These calculated values have been blurred a little, so none is exact.

Our approximate r2SCAN estimate of the shift in band alignment of In0.5Ga0.5As with respect to InP for nitrogen sitting on arsenic or phosphorus sites where the In0.5Ga0.5As layer meets the underlying InP(001) (1.43×10¹⁴ per cm²) is about 0.0 eV.
Property: p-type Schottky barrier; system: the Y2In/GaN(10-10) interface (remark: this method failed its lab check); approximate r²SCAN with HSE06 band edges value: 2.8 eV.
What does approximate HSE06 give for the migration energy (Em) for three-dimensional transport of Y migration by the vacancy mechanism in In2O3 (Ia-3, bixbyite, on In's site, paired with a vacancy of In, charge -3)? 2.35 eV.
For the metastable ε(2+/+) − Ev for Zr replacing Si adjacent to an O vacancy defect in α-quartz SiO2 (remark: Zr_Si–v_O(+2) may not be converged), the approximate HSE06 value is about 3.91 eV.
